Machine-learning estimates, not calculations

## zinc-blende GaAs [F-43m], Cl on As's site next to Si on Ga's site
estimated hybrid DFT (HSE06) results
remark: shallow levels aren't counted
transition level above valence band (+3/+1): 0.43 eV

## beta-Ga2O3 [C2/m], Te on O's site next to Zn on Ga's site
surrogate hybrid DFT (HSE06) results
remark: shallow levels aren't counted
transition level above valence band (+5/+3): 1.01 eV

## h-BN [P63/mmc, hexagonal], titanium–hydrogen complex (Ti_B–H_i)
estimated hybrid DFT (HSE06) results
remark: shallow levels aren't counted
transition level above valence band (+2/+1): 1.42 eV

## cubic Y2O3, silver–tantalum complex (AgY–TaY)
surrogate hybrid DFT (HSE06) results
remark: shallow levels aren't counted
transition level above valence band (-1/-2): 5.3 eV